Surrogate-model predictions

CdS (110) [F$\bar{4}$3m] grown on CsAu (100) [Pm$\bar{3}$m]
functional: ML-estimated r²SCAN+rVV10
work of separation W$_{sep}$: 0.73 J m⁻²

Ce (001)/AlF$_3$ (11$\bar{2}$0) stack
functional: ML-estimated r²SCAN+rVV10
remark: this method failed a lab check: a work of adhesion's change between two substrates
work of separation W$_{sep}$: 0.93 J m⁻²

Cr$_2$AlC (0001) [P6$_3$/mmc] grown on Bi$_2$O$_2$S (110) [Pnnm]
functional: ML-estimated r²SCAN+rVV10
remark: this method failed a lab check: work of separation
work of separation W$_{sep}$: 2.19 J m⁻²

I41/amd Zr9S2(001) on Fm-3m Pb(100)
functional: ML-estimated r²SCAN+rVV10
work of separation W$_{sep}$: 2.5 J m⁻²